ScGa<sub>2</sub>/GaP (110) Schottky junction | ML-DFT-r2SCAN | γ<sub>int</sub>: 0.52 J/m²
Tm/GaSb (001) Schottky junction | ML-DFT-r2SCAN | γ<sub>int</sub>: -2.45 J/m²